Estimated by a model fitted to DFT

diamond, interstitial Be beside a Ti_C substitution / estimated HSE06 (remark: shallow levels aren't counted) / thermodynamic +2/+1 level above the valence band: 0.38 eV
C54 TiSi2, Ba on Ti moving with a neighbouring V_Ti / ML-r2SCAN / hopping barrier for long-range diffusion: 3.76 eV
β-Si3N4, single Te atom replacing N as a nearest neighbour of the Hf-on-Si substitution / ML-predicted HSE06 / energy gain upon Hf_Si(0) + Te_N(-1) → Hf_Si–Te_N(-1): 1.74 eV
cubic GaAs, 1NN complex of a vacancy on the As sublattice with Zr occupying one Ga site / ML-predicted HSE06 / binding energy (positive if they attract) (Zr_Ga(+1) + v_As(-1) + e⁻ → Zr_Ga–v_As(-1)): 1.15 eV
polar orthorhombic HfO2, substitutional Cu on the Hf site and N at a site normally held by O on neighbouring sites / ML-HSE06 (remark: shallow levels aren't counted) / transition level above valence band (-2/-3): 2.88 eV
MgO [Fm-3m], As on O's site next to Na on Mg's site / ML-predicted HSE06 (remark: shallow levels aren't counted) / energy of the 0/-1 transition above the valence band top: 2.75 eV
SiGe, ordered as zinc blende (the real alloy is random), B-on-Si substitution in the first coordination shell of substitutional P on the Si site / ML-predicted HSE06 / binding energy for E_F pinned at the valence band's top: 0.28 eV
wurtzite BeO, Ge_Be–V_Be complex, q = -2 / ML-estimated HSE06 / hopping barrier for long-range diffusion: 2.31 eV
bixbyite In2O3, Zr in place of one In atom beside Te at an O site / ML-HSE06 (remark: shallow levels aren't counted) / ε(+5/+3) referenced to the valence band edge: 0.51 eV
hafnon, HfSiO4, Sr_i [+2] / ML-estimated r2SCAN / long-range migration barrier: 0.49 eV
4H-SiC [P63mc], nearest-neighbor pair of a K_i interstitial and interstitial C / estimated HSE06 (remark: shallow levels aren't counted) / transition level above valence band (+1/0): 1.79 eV
Ir, H on the Ir site paired with a Ir vacancy, fcc / estimated r2SCAN / migration barrier: 1.01 eV